Calculated results with some random noise added

1. HfO2 [Pca21], single Ta atom replacing Hf with the H interstitial as its nearest neighbour: approximate HSE06 (remark: some electrons of Ta_Hf–H_i(-5) may be the host's own; some electrons of Ta_Hf(-4) may be the host's own) binding energy associated with Ta_Hf(-4) + H_i(-1) → Ta_Hf–H_i(-5) -0.14 eV
2. wurtzite GaN, substitutional Cd on the Ga site immediately neighbouring Mg substituting for Ga: approximate HSE06 energy lowering upon pairing, Cd_Ga(0) + Mg_Ga(0) → Cd_Ga–Mg_Ga(0) 0.22 eV
3. 4H-SiC, complex of silicon substituting for carbon and silicon at a carbon site: approximate HSE06 pair binding energy (Si_C(0) + Si_C(0) → Si_C–Si_C(0)) 0.16 eV
4. HfZrO4 [Pc], empty O lattice site paired with a vacancy on the Hf sublattice at nearest-neighbour distance, an ordered alloy: approximate HSE06 (remark: the host may rearrange around v_Hf–v_O(0); v_Hf can rearrange into a lower defect) fixed-charge binding energy (q = 0) 2.39 eV